formula  symmetry  system  method  remark  result
V6GaAl5  No. 71  (123) facet  ML-r2SCAN+rVV10  -  E_vac − EF 4.61 eV
amorphous Zn52In28As11P9 oxide  -  -  ML-r2SCAN+rVV10  a learned potential made the glass  formation energy -1.80 eV/atom
Li2B2Te5  No. 15  (30-2) facet  ML-r2SCAN+rVV10  -  ionization potential 4.97 eV
CaAu5–6H-SiC(000-1) interface  -  -  ML-r2SCAN with HSE06 band edges  this method failed a lab check  electron Schottky barrier 0.94 eV
Pd6Ag3Sn  No. 10  -  ML-r2SCAN+rVV10  -  G-modulus 45.8 GPa
GaAs1−xSbx (x = 0.4375)/InxAl1−xP (x = 0.5625), coherently strained to (001)-oriented AlAs  -  -  ML-HSE06 + spin-orbit coupling  this method failed a lab check  conduction band offset (In0.5625Al0.4375P relative to GaAs0.5625Sb0.4375) 0.06 eV
Na2CdGeO2S2  No. 5  -  ML-r²SCAN  -  static dielectric constant κ 8.1
TiH2  Fm-3m  (110) surface  ML-r²SCAN  -  E_vac − EF 3.47 eV